Surrogate-model predictions

Hf-terminated hafnium diboride (0001) (aluminium diboride structure) with a thallium(0001) overlayer / ML-estimated r²SCAN+rVV10 (remark: this method has passed no lab check, and failed one on pairs that react) / work of separation 2.36 J m-2
P-6m2 WN(10-10) on Pbcn V2C(110) / ML-estimated r²SCAN+rVV10 / work of separation 3.79 J m-2